Estimates, from a fitted model

Table. ML-estimated band-gap energy [eV].
Bi4Cl2O5 | 2.82
K3NdMo3O12 | 3.76
Ba0.98Pb0.02LiF2.8O0.1 | 8.55
Ti0.97Fe0.03O2 | 3.13
Mg4SeAs2 | 1.84
InH4NCl4 | 4.60
Na3Si6Ag2Sb5S22 | 2.13
CoC2S1.97Se0.03N2 | 3.14
Cd3.94Zn0.06SiSe6 | 2.07
NaNb2PSe10 | 1.33
Nb0.8Sb1.2O5 | 3.55
GdAl3Ga4O12 | 5.88
zinc tetraphosphide | 1.12
La2S0.75Se2.25 | 2.12
Y3MnCl3O5 | 2.12
DyBi4WBrO10 | 2.84
Lu0.49Tm0.51NbO4 | 4.72
ScPt0.05Ni0.95Sb | 0.25
Cs2AgBiBr5.89I0.11 | 2.16
K3PW3O13 | 3.37
LaHg3P3 | 0.51
Ag2Hg1.2Pd0.8Te3O12 | 1.92
Cu2CaO2 | 3.31
Al2Bi3Se5Br17 | 2.03